{"formula": "In0.9375Al0.0625As0.875Sb0.125/In0.1875Al0.4375Ga0.375Sb on GaSb(001)", "xc": "ML-HSE06 + spin-orbit coupling", "estimated E_g(In0.1875Al0.4375Ga0.375Sb) [eV]": 1.04}
{"formula": "GaSb–InP0.75As0.25 heterointerface, pseudomorphic on InP0.625Sb0.375(001)", "xc": "ML-HSE06 + spin-orbit coupling", "estimated E_g(InAs0.25P0.75) [eV]": 0.72}